{"formula": "Ta(110)/orthorhombic perovskite-type SrHfO₃(001) interface", "xc": "ML-r2SCAN+rVV10 with HSE06 band edges", "electron barrier [eV]": 1.29}
{"formula": "Nb(110) on CdF2(110) (fluorite structure)", "xc": "ML-r2SCAN+rVV10 with HSE06 band edges", "electron barrier [eV]": -0.04}
{"formula": "Ir(001) on Ta2O5(100) (B-type pentoxide structure)", "xc": "ML-r2SCAN+rVV10 with HSE06 band edges", "electron barrier [eV]": 1.53}
{"formula": "Bi(0001)/β-YF3-type YF₃(001) interface", "xc": "ML-r2SCAN+rVV10 with HSE06 band edges", "electron barrier [eV]": 4.44}
{"formula": "TiN(001)/pseudobrookite-type Ta₃N₅(011) interface", "xc": "ML-r2SCAN+rVV10 with HSE06 band edges", "electron barrier [eV]": -0.01}
{"formula": "K(110)/orthorhombic perovskite-type LaScO₃(010) interface", "xc": "ML-r2SCAN+rVV10 with HSE06 band edges", "electron barrier [eV]": 1.96}
{"formula": "Sr(111) on MgF2(100) (rutile structure)", "xc": "ML-r2SCAN+rVV10 with HSE06 band edges", "electron barrier [eV]": 1.25}
{"formula": "Au(001)/ilmenite-type MgTiO₃(0001) interface", "xc": "ML-r2SCAN+rVV10 with HSE06 band edges", "electron barrier [eV]": 3.06}